Calculated results with some random noise added

Crystal & Symmetry & Case & Method & Remark & Result \\
\hline
α-quartz SiO2 & - & C at a Si site & approximate HSE06 & - & position of the +1/0 level above the VBM 0.97 eV \\
α-Ge & - & C substituting for Ge adjacent to one C atom in place of a host Ge atom & approximate HSE06 & - & thermodynamic charge transition level (-1/-2) from the valence band -0.14 eV \\
cubic BN & - & C on B's site next to C on B's site & approximate HSE06 & some electrons of C_B–C_B(-4) may be the host's own; C_B–C_B(-4) may not be converged & transition level for 0/-4 relative to the VBM 5.7 eV \\
HfSiO4 & I41/amd & complex of F substituting for O and a missing O atom & approximate HSE06 & - & -2/-3 charge-state transition energy above the VBM 6.5 eV \\